MgPd4Sn2 [R-3m] by ML-r²SCAN (remark: without LO-TO splitting) -> highest phonon wavenumber at q = 0 (without LO–TO splitting) 222 cm^-1
MgNiP2O7 [R-3m] by ML-r²SCAN (remark: without LO-TO splitting) -> highest phonon wavenumber at q = 0 (without LO–TO splitting) 1194 cm^-1
Lu2Zn2O5 [P4_2/m] by ML-r²SCAN (remark: without LO-TO splitting) -> highest phonon wavenumber at q = 0 (without LO–TO splitting) 626 cm^-1
LiZr2S3 [P63/mmc] by ML-r²SCAN (remark: without LO-TO splitting) -> highest phonon wavenumber at q = 0 (without LO–TO splitting) 389 cm^-1